About these data: all values are estimated by a machine-learned model of the named method and are neither calculated nor measured. Some random noise has been added.

ML-predicted HSE06 predicts the neutral-state binding energy for rock-salt MgO containing substitutional Se on the O site and substitutional Se on the O site as nearest neighbours to be about -0.7 eV.
[ML-predicted HSE06] The binding energy (separated minus paired, all defects neutral) for a vacant C site directly beside La substituting for Si in 3C-SiC is 4.4 eV.
For reference, the ML-predicted HSE06 neutral-state binding energy for a defect pair in monolayer WS2 with an adsorbed O atom next to one Bi atom in place of a host S atom is 0.7 eV.
With exchange and correlation described by ML-predicted HSE06, the pair binding energy (energy of the isolated neutral defects minus that of the neutral pair) for a defect pair in monoclinic HfO2 with one Cr atom in an interstitial position next to S occupying one O site is 0.30 eV.
According to ML-predicted HSE06, the defect-defect binding energy for Bi on the Hf sublattice and Sc at a site normally held by Zr side by side in Hf0.5Zr0.5O2 in hafnia's polar orthorhombic form, with Hf and Zr in alternate (001) planes (remark: all defects neutral) equals about 4.1 eV.
Result for C on the O sublattice adjacent to the Pt_Sc substitutional defect in bixbyite Sc2O3 (remark: all defects neutral), ML-predicted HSE06 level, defect-pair binding energy: 1.7 eV.
The ML-predicted HSE06 neutral-pair binding energy (positive when the pair is more stable than its separate neutral parts) for a defect pair in bulk 2H-WSe2 with F on the Se sublattice next to Ni on the W sublattice is 2.2 eV.
